Surrogate-model predictions

[surrogate r2SCAN] bulk 2H-WS2, Sc interstitial in charge state +3: energy barrier for diffusion (excluding formation) = 1.27 eV
[surrogate r2SCAN] SiC (F-43m), diffusing Ni interstitials carrying total charge +1, 3C: migration barrier = 1.82 eV
[ML-predicted r2SCAN] GaP (F-43m), interstitial Pt, q = +2, zinc-blende: long-range migration barrier = 1.04 eV
[ML-HSE06] ZnSe (F-43m), Zn-site Re with an adjacent Zn vacancy carrying total charge -2, zinc-blende: migration barrier = 1.73 eV
[ML-predicted r2SCAN] zircon-type ZrSiO₄ (I4₁/amd, no. 141), interstitial vanadium diffusion, 2+ charge state: migration barrier = 0.98 eV